Estimates, from a fitted model

compound | ML-estimated band-gap energy [eV]
lithium ytterbium sulfide: 2.7
Sr<sub>3</sub>Gd<sub>4</sub>S<sub>9</sub>: 3.0
Y<sub>2</sub>MgO<sub>4</sub>: 5.9
Ba<sub>3</sub>EuRhO<sub>6</sub>: 1.9
KLa<sub>2</sub>TaO<sub>6</sub>: 4.6
Rb<sub>3</sub>Na<sub>3</sub>Re<sub>4</sub>Si<sub>6</sub>O<sub>29</sub>: 2.7
EuErTlS<sub>3</sub>: 1.8
Sr<sub>3</sub>Al<sub>2</sub>Cl<sub>2</sub>S<sub>0.3</sub>O<sub>4.7</sub>: 5.2
Mg<sub>1.9</sub>Zn<sub>0.1</sub>SbN<sub>3</sub>: 2.7
Te<sub>10</sub>H<sub>28</sub>F<sub>4</sub>P<sub>4</sub>Ti: 1.8
Al0.05Si0.95: 0.9
Eu0.85Ba0.15Se: 2.1
Ba<sub>4</sub>V<sub>2</sub>(Se<sub>2</sub>O<sub>7</sub>)<sub>3</sub> (Fdd2, No. 43): 2.9
SO: 3.5
Rb<sub>2</sub>SnHgS<sub>4</sub>: 2.7
Ba0.71Ca0.29TiO3: 3.4